1. Hf₆MgZrN₁₀ [Cccm]: ML-DFT-r2SCAN ε_elec from r2SCAN 8.1
2. AgInS₂ (110) [I-42d]/RbMnF₃ (100) [Pm-3m] heterostructure: ML-r²SCAN+rVV10 with HSE06 band edges band offset VBM(AgInS₂) − VBM(RbMnF₃) 1.02 eV
3. BaAgP [P6₃/mmc], Ag monovacancy (V_Ag), in the growth that favours it most: ML-r²SCAN with HSE06 band edges (remark: further charges may be stable) formation energy for E_F in the middle of the band gap -0.12 eV
4. YAu₂Al₂ [I4/mmm]: ML-DFT-r2SCAN estimated electronic band gap 0.00 eV
5. Hf3ZrW6S3O11 [R3]: ML-DFT-HSE06 estimated electronic band gap 2.37 eV
6. In₀.₁₈₇₅Al₀.₀₆₂₅Ga₀.₇₅As/AlAs₁₋ₓSbₓ (x = 0.3125) heterojunction grown on InAs(001): ML-HSE06 + SOC (remark: this method failed a lab check) band offset CBM(AlAs₀.₆₈₇₅Sb₀.₃₁₂₅) − CBM(In₀.₁₈₇₅Al₀.₀₆₂₅Ga₀.₇₅As) 0.73 eV
7. TaMnIrZn [F-43m], neutral Zn monovacancy (V_Zn), Zn-rich: ML-DFT-r2SCAN defect formation enthalpy ΔH_f 1.31 eV
8. SrLa3NiCoO8 [Pm]: ML-r²SCAN+U bulk modulus 146 GPa